# ML estimates (not calculations)

Task: estimate the ML-r²SCAN+rVV10 result for Sr(001) on KBr(110) (remark: this method failed a lab check).
Answer: interfacial work of separation 0.30 J m-2

Q: What does an ML model of a dielectric-dependent hybrid with spin–orbit coupling give for the β-Al1.5In0.5O3/β-YInO3 heterojunction (substrate: β-Al1.5In0.25Ga0.25O3(010)) (remark: this method failed a lab check)?
A: The VBO (first layer relative to the second layer) is -0.54 eV.

Q: What does ML-DFT-r2SCAN give for Zr-doped Ag at 400 K?
A: The GB segregation free energy is -0.19 eV.

Task: estimate the ML model of the study of a defect (r²SCAN, against HSE06's band edges) result for a Pt interstitial defect in scandium oxide in R-3c, No. 167 (remark: further charges may be stable).
Answer: formation energy of the defect with the Fermi level at mid-gap, under growth conditions that favour it 4.74 eV

Q: What does ML-DFT-r2SCAN give for a neutral vacancy on the Se sublattice in LiAlP2Se6 in P-31c, No. 163 (Se-rich)?
A: The ΔE_f is 0.96 eV.

Q: What does ML-r²SCAN with hybrid band edges give for a-Zr0.9Hf0.1O1.22N0.52/4H-SiC (remark: a learned potential made the glass; this method failed a lab check)?
A: The CBO (insulator relative to the semiconductor) is -0.33 eV.

Q: What does ML-r²SCAN, quasi-harmonic to first order give for TbOs2Si2 in R-3m, No. 166?
A: The average linear CTE at room temperature (r2SCAN) is 6.5 ppm/K.

Q: What does ML-r²SCAN with HSE06 band edges give for S-site Se in CaLaGa3S7 in P2_1, No. 4 (in the growth that favours it most) (remark: further charges may be stable)?
A: The formation energy for E_F in the middle of the band gap is 0.17 eV.

Q: What does ML-DFT-r2SCAN give for the InAlAs2(001)/TaSn2 interface?
A: The interfacial energy is 0.82 J m-2.

Q: What does ML-r²SCAN+rVV10 with HSE06 band edges give for PbSe(100)/CaMoO4(101)?
A: The VBO (film relative to the substrate) is 3.30 eV.

Q: What does ML-DFT-r2SCAN give for Mo3Os on BAs(001)?
A: The interfacial energy is 1.50 J m-2.

Task: estimate the ML-r²SCAN with HSE06 band edges result for Zr on Sm's site in BaSm2PtO5 in P4/mbm (remark: further charges may be stable; 4f levels left out).
Answer: transition level ε(0/+1) measured from the VBM 2.82 eV